Surrogate-model predictions

Task: estimate the ML-predicted r2SCAN+rVV10 result for Pd₃P₂S₈ (0001) [P3̄m1] covered by Hf₂N₂S (0001) [P3̄m1].
Answer: work of separation W_sep 0.16 J/m^2

Task: estimate the ML-predicted r2SCAN+rVV10 result for I4/m Ti5Te4(110) on P3221 SiO2(10-10) (remark: this method failed a lab check: work of separation).
Answer: work of separation W_sep 1.61 J/m^2

Q: What does ML-predicted r2SCAN+rVV10 give for HfSe₃ (001) [P2₁/m] covered by Rb₂PtC₂ (101̄0) [P3̄m1]?
A: The work of separation W_sep is 0.37 J/m^2.

Q: What does ML-predicted r2SCAN+rVV10 give for Bi₂In₄S₉ (100) [P2₁/m] covered by ZnSe (100) [F4̄3m]?
A: The work of separation W_sep is 0.35 J/m^2.

Task: estimate the ML-predicted r2SCAN+rVV10 result for ErSb (100) [Fm3̄m] covered by MgPd (110) [Pm3̄m].
Answer: work of separation W_sep 1.57 J/m^2

Task: estimate the ML-predicted r2SCAN+rVV10 result for Mo₂N (101) [I4₁/amd] covered by Y₃Ge₄ (001) [Cmcm].
Answer: work of separation W_sep 3.32 J/m^2

Task: estimate the ML-predicted r2SCAN+rVV10 result for Na₃P (0001) [P6₃/mmc] covered by Ir (110) [Fm3̄m] (remark: this method failed a lab check: work of separation).
Answer: work of separation W_sep 1.86 J/m^2

Q: What does ML-predicted r2SCAN+rVV10 give for HfO₂ (001) [P4₂/nmc] covered by Ar (111) [Fm3̄m]?
A: The work of separation W_sep is 0.2 J/m^2.

Task: estimate the ML-predicted r2SCAN+rVV10 result for SrSi₆N₈ (100) [Imm2] covered by AlF₃ (011̄2) [R3̄c].
Answer: work of separation W_sep 1.84 J/m^2

Task: estimate the ML-predicted r2SCAN+rVV10 result for Pm-3m YB6(110) on Pm-3m BaZrO3(110) (remark: this method failed a lab check: work of separation).
Answer: work of separation W_sep 2.02 J/m^2

Task: estimate the ML-predicted r2SCAN+rVV10 result for Rh₂S₃ (010) [Pbcn] covered by Zr (101̄1) [P6₃/mmc] (remark: this method failed a lab check: work of separation).
Answer: work of separation W_sep 4.46 J/m^2

Q: What does ML-predicted r2SCAN+rVV10 give for AgBr (100) [Fm3̄m] covered by Ba₃TiS₅ (001) [I4/mcm]?
A: The work of separation W_sep is 0.83 J/m^2.

Task: estimate the ML-predicted r2SCAN+rVV10 result for Fm-3m AcH2(111) on R-3m SnSb2Te4(0001) (remark: this method failed a lab check: work of separation).
Answer: work of separation W_sep 1.38 J/m^2

Q: What does ML-predicted r2SCAN+rVV10 give for CaSO₄ (100) [Cmcm] covered by Pr₂O₂Te (101) [I4/mmm]?
A: The work of separation W_sep is 0.53 J/m^2.

Task: estimate the ML-predicted r2SCAN+rVV10 result for Nb₃Se₄ (101̄0) [P6₃/m] covered by Al (110) [Fm3̄m].
Answer: work of separation W_sep 1.41 J/m^2

Task: estimate the ML-predicted r2SCAN+rVV10 result for the interface between TiAl (101) and WC-terminated W₂C (110) (remark: this method has passed no lab check, and failed one on pairs that react).
Answer: work of separation W_sep 4.12 J/m^2